Learned estimates of DFT results for possibly hypothetical materials (not first-principles results):

According to ML-hybrid DFT (HSE06), a Se-on-K antisite (SeK) in orthorhombic KBa2PaSe5 [Immm, #71] (remark: further charges may be stable) has a transition level above valence band (0/-1) of 0.76 eV.
According to ML-r2SCAN with HSE06 band edges, Zn on O's site in BaNdGaO4 [P212121] (remark: further charges may be stable; 4f levels left out) has a transition level above valence band (0/-1) of 4.06 eV.
At the ML-hybrid DFT (HSE06) level, a Mg vacancy (VMg) in rhombohedral MgGeS2 [R3m, #160] (remark: further charges may be stable) shows a transition level above valence band (0/-1) of 0.19 eV.
According to ML-r2SCAN with HSE06 band edges, substitutional B on the S site (BS) in tetragonal PdS [P4_2/m, #84] (remark: further charges may be stable) has a transition level above valence band (0/-1) of 0.68 eV.
At the ML-hybrid DFT (HSE06) level, substitutional Nb on the Te site (NbTe) in tetragonal ordered ZnTe0.2S0.8 [I-4, #82] (remark: further charges may be stable) shows a transition level above valence band (0/-1) of 1.76 eV.
At the ML-hybrid DFT (HSE06) level, substitutional Bi on the S site (BiS) in monoclinic LaCuTeS [P2_1/c, #14] (remark: further charges may be stable) shows a transition level above valence band (0/-1) of 0.27 eV.
According to ML-r2SCAN with HSE06 band edges, substitutional Mg on the Ga site (MgGa) in orthorhombic NaLaGa4S8 [Fddd, #70] (remark: further charges may be stable) has a transition level above valence band (0/-1) of 0.66 eV.
At the ML-r2SCAN with HSE06 band edges level, substitutional Br on the Te site (BrTe) in tetragonal ordered BeTe0.75Se0.25 [P-4m2, #115] (remark: further charges may be stable) shows a transition level above valence band (0/-1) of 2.56 eV.
According to ML-DD-RSH-CAM, substitutional Mg on the Ga site (MgGa) in orthorhombic La4Ga6O15 [Ima2, #46] (remark: further charges may be stable) has a transition level above valence band (0/-1) of 1.99 eV.
According to ML-r2SCAN with HSE06 band edges, substitutional Si on the N site (SiN) in tetragonal AlN [P4_2/mnm, #136] (remark: further charges may be stable) has a transition level above valence band (0/-1) of 3.04 eV.
According to ML-r2SCAN with HSE06 band edges, N on O's site in YAlTeO6 [P312] (remark: further charges may be stable) has a transition level above valence band (0/-1) of 3.08 eV.
At the ML-hybrid DFT (HSE06) level, substitutional F on the S site (FS) in cubic PbS [Fm-3m, #225] (remark: further charges may be stable) shows a transition level above valence band (0/-1) of 0.95 eV.